Estimated by a model fitted to DFT

4H-carborundum, nitrogen-gold pair (N_i–Au_C) | ML-HSE06 | pair binding energy (Au_C^0 + N_i^0 → (Au_C–N_i)^0, energy cost of separating the pair): 1.56 eV
α-Al2O3 (R-3c), Ca on Al's site next to Se on O's site | ML-predicted HSE06 | pair binding energy (Ca_Al^-1 + Se_O^0 → (Ca_Al–Se_O)^-1, energy cost of separating the pair): 0.16 eV